Approximate values from a learned model for possibly hypothetical materials (not simulated directly).

GaOF (P2₁/c, no. 14) | ML-DFT-r2SCAN | Debye temperature from the first moment of the phonon density of states 681 K
Ba₂Ag₃Zn₄Ge (P4̄m2, no. 115) | ML-DFT-r2SCAN | second-order elastic constant C44 19 GPa
Ba2Mg2Ga (C2/c) | ML-DFT-r2SCAN | Poisson's ratio (μ) 0.27
ScYAu₂Si₂ (P6̄m2, no. 187) | ML-DFT-r2SCAN | net magnetic moment μ 0.00 μB/atom